crystal & theory & remark & estimated Tauc bandgap E$_{g}$ [eV] \\
\hline
amorphous K36B30Y20Sr14 oxide & ML-r2SCAN with HSE06's shift & a learned potential made the glass; this method failed a lab check & 5.01 \\
amorphous (TiO$_{2}$)$_{0.767}$(WO$_{3}$)$_{0.197}$(La$_{2}$O$_{3}$)$_{0.036}$ & ML-r2SCAN with HSE06's shift & a learned potential made the glass; this method failed a lab check & 4.00 \\
amorphous Al$_{54}$P$_{13}$Se$_{23}$S$_{10}$ (at.%) & ML-r2SCAN with HSE06's shift & a learned potential made the glass; this method failed a lab check & 2.22 \\
amorphous Si63C27Nb10 oxynitride with 20% N & ML-r2SCAN with HSE06's shift & a learned potential made the glass; this method failed a lab check & 3.94 \\
amorphous Zn25Se57S18 & ML-r2SCAN with HSE06's shift & a learned potential made the glass; this method failed a lab check & 1.57 \\
amorphous Ti77Co12Nb11 oxide & ML-r2SCAN with HSE06's shift & a learned potential made the glass; this method failed a lab check & 3.96 \\
amorphous Ge$_{17}$Si$_{32}$Se$_{35}$S$_{16}$ (at.%) & ML-r2SCAN with HSE06's shift & a learned potential made the glass; this method failed a lab check & 1.60 \\
amorphous Hf76W24 oxide & ML-r2SCAN with HSE06's shift & a learned potential made the glass; this method failed a lab check & 4.15 \\
amorphous Al57Hf22La12Si9 oxide & ML-r2SCAN with HSE06's shift & a learned potential made the glass; this method failed a lab check & 6.10 \\
amorphous Ge$_{11}$Si$_{45}$As$_{21}$Te$_{23}$ (at.%) & ML-r2SCAN with HSE06's shift & a learned potential made the glass; this method failed a lab check & 0.91 \\
amorphous SiO$_{2}$–ZrO$_{2}$–GeO$_{2}$–TiO$_{2}$ (28 mol% SiO$_{2}$, 26 mol% ZrO$_{2}$, 24 mol% GeO$_{2}$, 22 mol% TiO$_{2}$) & ML-r2SCAN with HSE06's shift & a learned potential made the glass; this method failed a lab check & 4.64 \\
amorphous Si77Nb23 oxide & ML-r2SCAN with HSE06's shift & a learned potential made the glass; this method failed a lab check & 4.96 \\